The following values are all machine-learning estimates of the named functional's results, rather than calculations or measurements. Some random noise has been added.

The binding energy (neutral pair relative to its separate neutral parts, positive if bound) for substitutional Na on the Zr site and Ge occupying one Zr site in adjacent positions in the monoclinic ZrO2 lattice, according to estimated HSE06, is -0.1 eV.
In estimated HSE06, the binding energy (drop in energy from two distant neutral defects to one neutral pair) associated with the defect formed when the O monovacancy captures the Hf_i defect in cuprite Cu2O is 1.01 eV.
The estimated HSE06 binding energy (energy released when two neutral defects form a neutral pair) for one Cl atom in an interstitial position and the Pd_i defect in adjacent positions in the Y2O3 lattice is 3.9 eV.
Entry for the Cl_O substitutional defect and Hf on the Y sublattice on neighbouring sites in bixbyite Y2O3: estimated HSE06 binding energy (neutral pair relative to its separate neutral parts, positive if bound) = 0.27 eV.
Estimated HSE06 puts the defect-pair binding energy (all species neutral, positive for attraction) for the nearest-neighbour configuration of one Ag atom in an interstitial position and substitutional O on the S site in bulk 2H-WS2 at about 1.0 eV.
We report the estimated HSE06 binding energy (neutral pair relative to its separate neutral parts, positive if bound) for the nearest-neighbour pair of an extra Li atom between lattice sites and one Nb atom in place of a host Hf atom in HfO2 (Pca21) as 0.9 eV.
Note on the O interstitial in the first coordination shell of interstitial N in tetragonal SrTiO3 (remark: all defects neutral): pair binding energy with estimated HSE06 is 1.39 eV.
Using estimated HSE06, we find that the binding energy (drop in energy from two distant neutral defects to one neutral pair) for the first-neighbour pair formed by an adsorbed Zn atom and a single C adatom in monolayer MoSe2 is 1.86 eV.
Using estimated HSE06, we find that the neutral-state binding energy for an interstitial Cl atom and Si substituting for Sn on neighbouring sites in litharge-type SnO is 2.6 eV.
